Estimated by a model fitted to DFT

Calculations on an YPd<sub>3</sub> (100)/Mo<sub>3</sub>B<sub>2</sub> (201) stack with ML-predicted r²SCAN+rVV10 yield a work of separation of 3.67 J/m². Calculations on Al (001) deposited on MnP-type NiGe (210) with ML-predicted r²SCAN+rVV10 (remark: this method has passed no lab check, and failed one on pairs that react) yield a work of separation of 2.26 J/m². Calculations on Pm-3m ThRh3(110) on I41/amd YSi2(001) with ML-predicted r²SCAN+rVV10 yield a work of separation of 4.81 J/m². With ML-predicted r²SCAN+rVV10, we obtain for a Nb<sub>3</sub>Au (100)/SrO (100) stack (remark: this method failed a lab check: work of separation) a work of separation of 1.9 J/m². Calculations on a MgAl<sub>2</sub>Se<sub>4</sub> (0001)/SnO<sub>2</sub> (110) stack with ML-predicted r²SCAN+rVV10 yield a work of separation of 0.32 J/m². Calculations on a PdTe<sub>2</sub> (0001)/ZrB<sub>12</sub> (111) stack with ML-predicted r²SCAN+rVV10 yield a work of separation of 1.5 J/m². Calculations on a NbC (100)/Nb<sub>3</sub>B<sub>4</sub> (101) stack with ML-predicted r²SCAN+rVV10 yield a work of separation of 3.24 J/m². Calculations on a Ta<sub>5</sub>N<sub>6</sub> (0001)/Ti (0001) stack with ML-predicted r²SCAN+rVV10 yield a work of separation of 5.23 J/m². With ML-predicted r²SCAN+rVV10, we obtain for Al3Sc(111) on B-ended ReB2(0001) (rhenium diboride structure) (remark: this method has passed no lab check, and failed one on pairs that react) a work of separation of 2.51 J/m². With ML-predicted r²SCAN+rVV10, we obtain for a Ni<sub>3</sub>Sn<sub>4</sub> (001)/Na (100) stack a work of separation of 1.02 J/m². With ML-predicted r²SCAN+rVV10, we obtain for CuAu (101) deposited on orthorhombic perovskite-type NaTaO<sub>3</sub> (010) (remark: this method failed a lab check: a work of adhesion's change between two substrates) a work of separation of 0.63 J/m². Calculations on a LaB<sub>6</sub> (111)/LaS (100) stack with ML-predicted r²SCAN+rVV10 yield a work of separation of 1.13 J/m². With ML-predicted r²SCAN+rVV10, we obtain for a Co<sub>2</sub>AlSi<sub>2</sub> (0001)/YSi (010) stack a work of separation of 2.25 J/m². With ML-predicted r²SCAN+rVV10, we obtain for Pm-3m FeCo(110) on P21/c LaTaO4(001) (remark: this method failed a lab check: work of separation) a work of separation of 0.99 J/m². With ML-predicted r²SCAN+rVV10, we obtain for a VFeSb (110)/Ca<sub>3</sub>WO<sub>6</sub> (10-1) stack a work of separation of 2.02 J/m². With ML-predicted r²SCAN+rVV10, we obtain for an YCrO<sub>3</sub> (100)/SiC (110) [F-43m] stack a work of separation of 3.37 J/m².